Approximate values from a learned model for real and hypothetical materials (not simulated directly):

* NdTaO4 in P2_1: ML-DFT-r2SCAN electronic permittivity 4.69
* Tm(0001)/bcc W(100): ML-r²SCAN+rVV10 (remark: this method failed a lab check) work of separation 4.21 J/m²
* SrLaTi2O6 in Pc: ML-r²SCAN+U hole mass 2.92 m_e
* single-layer Bi2Se3 in contact with Rh(100): ML-r²SCAN+rVV10 unrelaxed work of separation 3.67 J/m²
* ordered In2.5Ga0.5Sn2 in P4/mmm: ML-DFT-r2SCAN predicted band gap 0.00 eV
* Au(111)/FeB-structured ZrSi(210): ML-r²SCAN+rVV10 (remark: this method failed a lab check) work of separation 2.57 J/m²
* Ru2Al3Ni3 in R3m: ML-DFT-r2SCAN predicted band gap 0.00 eV
* Ra2YNbO6 in Fm-3m: ML-r²SCANh predicted band gap 4.32 eV
* SrTb2O4 in C2/m, strontium vacancy migration, ion charge: 2, path: the easiest: ML-HSE06 on a learned potential's paths migration barrier 0.88 eV
* KInAs4 in Pnma, potassium-on-arsenic antisite defect: ML-DD-RSH-CAM (remark: further charges may be stable) transition level above valence band (+1/0) 0.22 eV
* glassy Zr64Nb20Ta16 (at.%): ML-DFT-r2SCAN (remark: a learned potential made the glass) density 8.18 g/cm³
* junction between LaScO3 and Ba0.5Pb0.5Hf0.5Ti0.5O3 (substrate: PbZrO3(001)): an ML model of a dielectric-dependent hybrid+SOC (remark: this method failed a lab check) electron barrier from the first layer into the second -1.93 eV